All values below are estimates from a machine-learned model of what the named method would give, not calculations or measurements. Some random noise has been added.

[ML-predicted r²SCAN] The segregation energy (best interface site versus semiconductor bulk, negative values favour pile-up) for a single magnesium atom replacing Si sitting between the Na (bcc) film and the Si(110) surface (remark: an idealized interface) is about -2.3 eV.
The bulk-to-interface transfer energy (dopant energy at the best interface site minus that in the semiconductor) obtained with ML-predicted r²SCAN for gallium on a host lattice site at the interface of Y₂Au on Si(110) (remark: an idealized interface) is about -0.83 eV.
For a system consisting of Mo₂B on Ge(111) with substitutional boron on the Ge site at the interface (remark: an idealized interface), the ML-predicted r²SCAN interface segregation energy (lowest-energy interface site minus semiconductor bulk site) is -0.94 eV.
The table lists the ML-predicted r²SCAN segregation energy for an interstitial nitrogen atom at the interface of YGe on SiGe(100) (remark: an idealized interface) as -2.4 eV.
